| Compound | Space group | Theory | Estimated E_gap [eV] |
|---|---|---|---|
| Am2Ba3O7 | #139 | ML-r²SCAN | 0.00 |